Machine-learning estimates:

Task: estimate the ML-r²SCAN+rVV10 and r²SCAN result for AlSb in P63mc.
Answer: maximum longitudinal piezoelectric strain coefficient 1.1 pC/N

Q: What does ML-DFT-r2SCAN give for Al₇S₁₀ in No. 155?
A: The maximum longitudinal piezoelectric strain coefficient is 2.1 pC/N.

Task: estimate the ML-DFT-r2SCAN result for Ca₂BeO₃ in No. 44.
Answer: maximum longitudinal piezoelectric strain coefficient 15.5 pC/N

Q: What does ML-r²SCAN+rVV10 and r²SCAN give for K₃Y₃Si₃Sb₂Se₁₄ in No. 4?
A: The maximum longitudinal piezoelectric strain coefficient is 9.5 pC/N.